## K2AsH [Cmcm]
ML-HSE06 results
estimated electronic band gap: 1.78 eV

## C4H14N2O10Te2Sc2 [P-1]
ML-HSE06 results
estimated electronic band gap: 5.22 eV

## CaSrNI [R3m]
ML-HSE06 results
estimated electronic band gap: 3.23 eV

## SGaSn4 [P21/c]
ML-HSE06 results
estimated electronic band gap: 0.00 eV

## Ti2NbS5N [I41md]
ML-HSE06 results
estimated electronic band gap: 0.15 eV

## Ag2In2TeS3 [P1]
ML-HSE06+D3 results
estimated electronic band gap: 1.49 eV

## FeHAs2O7 [R-3]
ML-HSE06 results
estimated electronic band gap: 4.11 eV

## CdBi3O5F [I212121]
ML-HSE06 results
estimated electronic band gap: 3.21 eV

## Ca3MgTe2S8 [P1]
ML-HSE06 results
estimated electronic band gap: 1.94 eV

## Re2GaAlSi2 [Pmma]
ML-HSE06 results
estimated electronic band gap: 0.87 eV

## Tb2BiO2 [I4/mmm]
ML-HSE06 results
remark: 4f levels left out
estimated electronic band gap: 0.00 eV

## Ag2MgSiTeS3 [Pmn21]
ML-HSE06 results
estimated electronic band gap: 2.17 eV

## LiYVWO6 [R3]
ML-HSE06 results
estimated electronic band gap: 1.63 eV

## Mn9Cu3B2C10SeS3 [P4mm]
ML-HSE06 results
estimated electronic band gap: 0.00 eV

## Mg3SbCl3 [Pm-3m]
ML-HSE06 results
estimated electronic band gap: 2.60 eV

## Th2Bi4IBr3O8 [I4/mmm]
ML-HSE06 results
estimated electronic band gap: 2.02 eV

## Na3ScCd2O6 [C2/m]
ML-GW (G0W0@HSE06) results
estimated electronic band gap: 2.71 eV

## C12H12Cl2KN [P21]
ML-HSE06 results
estimated electronic band gap: 4.38 eV

## CdInSbS [I212121]
ML-HSE06 results
estimated electronic band gap: 0.51 eV

## Mg2ZnSiTeS3 [P1]
ML-HSE06+D3 results
estimated electronic band gap: 2.49 eV

## Ca2SiSe4 [Ama2]
ML-HSE06 results
estimated electronic band gap: 3.29 eV

## Gd4Zr6Be3Bi2O24 [P-1]
ML-HSE06 results
estimated electronic band gap: 4.57 eV

## La2Ni3Au4 [Fmmm]
ML-HSE06 results
estimated electronic band gap: 0.00 eV

## Ba3Sr5Al3SbSe11 [P-1]
ML-HSE06 results
estimated electronic band gap: 2.48 eV